According to ML-r²SCAN, non-crystalline 77Al₂O₃–23HfO₂ (mol%) (remark: a learned potential made the glass) has a total dielectric constant (electronic + ionic) of 9.9.

At the ML-r²SCAN level, non-crystalline 57.5B₂O₃–42.5WO₃ (mol%) (remark: a learned potential made the glass) shows a total dielectric constant (electronic + ionic) of 5.74.

At the ML-r²SCAN level, non-crystalline Ge₄₃Sb₅Se₂₈Bi₂₄ (remark: a learned potential made the glass) shows a total dielectric constant (electronic + ionic) of 30.2.

At the ML-r²SCAN level, non-crystalline 50.9La₂O₃–30.9Al₂O₃–18.2ZrO₂ (mol%) (remark: a learned potential made the glass) shows a total dielectric constant (electronic + ionic) of 20.1.

According to ML-r²SCAN, amorphous W89Mg11 oxide (remark: a learned potential made the glass) has a total dielectric constant (electronic + ionic) of 10.8.

At the ML-r²SCAN level, non-crystalline 63.7HfO₂–27.4Al₂O₃–8.9TiO₂ (mol%) (remark: a learned potential made the glass) shows a total dielectric constant (electronic + ionic) of 15.2.

According to ML-r²SCAN, non-crystalline 70.1CaO–29.9La₂O₃ (mol%) (remark: a learned potential made the glass) has a total dielectric constant (electronic + ionic) of 19.6.

At the ML-r²SCAN level, amorphous As45Sn42Pb13 oxide (remark: a learned potential made the glass) shows a total dielectric constant (electronic + ionic) of 12.5.

At the ML-r²SCAN level, non-crystalline B₇₂Co₂₈ (mass density 3.486 g cm⁻³) (remark: a learned potential made the glass) shows a total dielectric constant (electronic + ionic) of 15.6.

At the ML-r²SCAN level, amorphous Zn62Ga28W10 oxide (remark: a learned potential made the glass) shows a total dielectric constant (electronic + ionic) of 13.2.

According to ML-r²SCAN, non-crystalline Ge₃₉S₃₇W₂₄ (remark: a learned potential made the glass) has a total dielectric constant (electronic + ionic) of 17.6.

According to ML-r²SCAN, non-crystalline 56.1CaO–17Ta₂O₅–26.9HfO₂ (mol%) (remark: a learned potential made the glass) has a total dielectric constant (electronic + ionic) of 16.0.

At the ML-r²SCAN level, non-crystalline 61.5GeO₂–11.7La₂O₃–17.9PbO–8.9TiO₂ (mol%) (remark: a learned potential made the glass) shows a total dielectric constant (electronic + ionic) of 14.1.

At the ML-r²SCAN level, non-crystalline Al₀.₇₆La₀.₂₄O₀.₈₇₉N₀.₄₁₄ (remark: a learned potential made the glass) shows a total dielectric constant (electronic + ionic) of 13.9.

According to ML-r²SCAN, amorphous S63Sn21Zn16 oxide (remark: a learned potential made the glass) has a total dielectric constant (electronic + ionic) of 7.6.

At the ML-r²SCAN level, amorphous Si33Ga67 (remark: a learned potential made the glass) shows a total dielectric constant (electronic + ionic) of 19.0.